Estimates for ideal, clean interfaces

tetragonal Ni3P(101) on top of orthorhombic Ca2Ge(100)
functional: ML-estimated r²SCAN+rVV10
remark: this method failed a lab check: work of separation
interface separation energy: 2.04 J m-2

cubic TiTc(100) on top of cubic LuS(100)
functional: ML-estimated r²SCAN+rVV10
interface separation energy: 2.57 J m-2

tetragonal Hf2Ge(211) on top of tetragonal Ni2B(110)
functional: ML-estimated r²SCAN+rVV10
interface separation energy: 4.24 J m-2

cubic LaPt2(100) on top of orthorhombic CoGe2(111)
functional: ML-estimated r²SCAN+rVV10
interface separation energy: 2.57 J m-2

P63/mcm Sc5Ge3(10-10) on I4/mmm TiAl3(101)
functional: ML-estimated r²SCAN+rVV10
interface separation energy: 2.66 J m-2

hexagonal Ti5Si3(10-10) on top of hexagonal YB2(10-11)
functional: ML-estimated r²SCAN+rVV10
interface separation energy: 3.26 J m-2

tetragonal CaZnF4(001) on top of triclinic HfZrO4(001) [baddeleyite (001)]
functional: ML-estimated r²SCAN+rVV10
interface separation energy: 2.21 J m-2

rhombohedral Bi(0001) on top of cubic PrPt2(100)
functional: ML-estimated r²SCAN+rVV10
interface separation energy: 1.61 J m-2

tetragonal PdHg(110) on top of cubic Na2S(110)
functional: ML-estimated r²SCAN+rVV10
remark: this method failed a lab check: work of separation
interface separation energy: 0.69 J m-2

cubic PdCu3(110) on top of rhombohedral SrSn2As2(0001)
functional: ML-estimated r²SCAN+rVV10
interface separation energy: 1.77 J m-2

Pm-3n Cr3Si(100) on Fm-3m Cu(111)
functional: ML-estimated r²SCAN+rVV10
interface separation energy: 3.72 J m-2

cubic Cu(100) on top of tetragonal BaSe3(100)
functional: ML-estimated r²SCAN+rVV10
remark: this method failed a lab check: work of separation
interface separation energy: 1.88 J m-2

rhombohedral PtCoO2(01-12) on top of cubic Ti3AlN(100)
functional: ML-estimated r²SCAN+rVV10
interface separation energy: 3.51 J m-2

monoclinic ZrTe3(001) on top of rhombohedral MoB2(10-14)
functional: ML-estimated r²SCAN+rVV10
interface separation energy: 1.13 J m-2

orthorhombic Cr3C2(001) on top of hexagonal TiB2(10-11)
functional: ML-estimated r²SCAN+rVV10
interface separation energy: 4.57 J m-2

cubic Li(111) on top of tetragonal Ta2Si(112)
functional: ML-estimated r²SCAN+rVV10
interface separation energy: 2.34 J m-2

hexagonal ThIr5(10-10) on top of cubic ZnSe(110)
functional: ML-estimated r²SCAN+rVV10
remark: this method failed a lab check: work of separation
interface separation energy: 2.11 J m-2

hexagonal TiSe(10-10) on top of cubic YPtSb(110)
functional: ML-estimated r²SCAN+rVV10
remark: this method failed a lab check: work of separation
interface separation energy: 1.57 J m-2

P63/mmc Ti3Al(10-10) on R-3m HgIn(10-14)
functional: ML-estimated r²SCAN+rVV10
interface separation energy: 2.47 J m-2

R-3m Pt3Te4(0001) on Pbam Ru5Si3(010)
functional: ML-estimated r²SCAN+rVV10
interface separation energy: 1.54 J m-2

hexagonal NbSe2(0001) on top of cubic NbN(100)
functional: ML-estimated r²SCAN+rVV10
interface separation energy: 1.7 J m-2

cubic FeNi3(100) on top of tetragonal Cr5B3(001)
functional: ML-estimated r²SCAN+rVV10
interface separation energy: 6.47 J m-2

tetragonal CuAl2(101) on top of orthorhombic CaAg(111)
functional: ML-estimated r²SCAN+rVV10
interface separation energy: 1.88 J m-2

P4/mmm TiAlN2(001) [rock salt (100)] on P4/mmm NbRu(101)
functional: ML-estimated r²SCAN+rVV10
interface separation energy: 3.87 J m-2